Machine-learning estimates, not calculations

{"formula": "Im-3m W(110) on P63mc Ru7B3(10-10)", "xc": "ML-estimated r2SCAN+rVV10", "work of separation [J m⁻²]": 5.62}
{"formula": "Fd-3m ScNi2(111) on C2/m TiO(001)", "xc": "ML-estimated r2SCAN+rVV10", "work of separation [J m⁻²]": 2.86}
{"formula": "delafossite PtCoO2(01-12)/tetragonal VNi3(112) junction", "xc": "ML-estimated r2SCAN+rVV10", "work of separation [J m⁻²]": 3.27}
{"formula": "cubic RuAl(110)/SnSe(010) [Cmcm] junction", "xc": "ML-estimated r2SCAN+rVV10", "remark": "this method failed a lab check: work of separation", "work of separation [J m⁻²]": 1.47}
{"formula": "tetragonal SrGa4(112)/monoclinic Al2O3(100) junction", "xc": "ML-estimated r2SCAN+rVV10", "remark": "this method failed a lab check: work of separation", "work of separation [J m⁻²]": 0.47}
{"formula": "orthorhombic YCuS2(100)/tetragonal AgLaOS(102) junction", "xc": "ML-estimated r2SCAN+rVV10", "work of separation [J m⁻²]": 0.98}
{"formula": "full-Heusler Co2MnSn(100)/cubic BaSnO3(100) junction", "xc": "ML-estimated r2SCAN+rVV10", "remark": "this method failed a lab check: work of separation", "work of separation [J m⁻²]": 3.09}
{"formula": "Cmcm Pd3S(111) on Pm-3m VRh3(110)", "xc": "ML-estimated r2SCAN+rVV10", "work of separation [J m⁻²]": 4.21}
{"formula": "K(110) on Pd2Si(0001) (Fe2P structure)", "xc": "ML-estimated r2SCAN+rVV10", "remark": "this method has passed no lab check, and failed one on pairs that react", "work of separation [J m⁻²]": 1.26}
{"formula": "inverse perovskite Ti3InN(111)/tetragonal Hf3Si2(111) junction", "xc": "ML-estimated r2SCAN+rVV10", "work of separation [J m⁻²]": 3.63}
{"formula": "NiAl(110) on a RhSi(001) substrate", "xc": "ML-estimated r2SCAN+rVV10", "remark": "this method has passed no lab check, and failed one on pairs that react", "work of separation [J m⁻²]": 2.98}
{"formula": "orthorhombic RuB2(001)/FeB-type TiB(210) junction", "xc": "ML-estimated r2SCAN+rVV10", "work of separation [J m⁻²]": 4.36}
{"formula": "orthorhombic HfTe5(021)/cubic LaSn3(110) junction", "xc": "ML-estimated r2SCAN+rVV10", "work of separation [J m⁻²]": 1.04}
{"formula": "Fm-3m Co2MnSi(111) on Pm-3m VIr3(111)", "xc": "ML-estimated r2SCAN+rVV10", "work of separation [J m⁻²]": 4.51}
{"formula": "L12 VRh3(110)/tetragonal Nb5Ge3(211) junction", "xc": "ML-estimated r2SCAN+rVV10", "work of separation [J m⁻²]": 4.4}
{"formula": "Fm-3m YP(100) on I4/mcm W2B(211)", "xc": "ML-estimated r2SCAN+rVV10", "work of separation [J m⁻²]": 2.71}
{"formula": "Ba(110) on an anatase-structured TiO2(101) substrate", "xc": "ML-estimated r2SCAN+rVV10", "remark": "this method failed a lab check: a work of adhesion's change between two substrates", "work of separation [J m⁻²]": 1.79}
{"formula": "P63/mmc TaS2(0001) on Pm-3m BaMoO3(100)", "xc": "ML-estimated r2SCAN+rVV10", "work of separation [J m⁻²]": 1.71}
{"formula": "cubic YbHg(100)/cubic NbC(100) junction", "xc": "ML-estimated r2SCAN+rVV10", "work of separation [J m⁻²]": 2.15}
{"formula": "tetragonal Cu2ZnSiTe4(110)/orthorhombic perovskite BaPbO3(001) junction", "xc": "ML-estimated r2SCAN+rVV10", "work of separation [J m⁻²]": 1.17}
{"formula": "cubic Ir3Ge7(110)/tetragonal Mo5Si3(101) junction", "xc": "ML-estimated r2SCAN+rVV10", "work of separation [J m⁻²]": 3.24}
{"formula": "Pnma YScO3(001) on Pnma LaScO3(100)", "xc": "ML-estimated r2SCAN+rVV10", "work of separation [J m⁻²]": 3.01}
{"formula": "I4/mmm Mn2Au(001) on R-3 Y6WO12(01-12)", "xc": "ML-estimated r2SCAN+rVV10", "remark": "this method failed a lab check: work of separation", "work of separation [J m⁻²]": 1.45}
{"formula": "Pa-3 FeS2(100) on I-4 Cu2ZnSnS4(001)", "xc": "ML-estimated r2SCAN+rVV10", "work of separation [J m⁻²]": 0.93}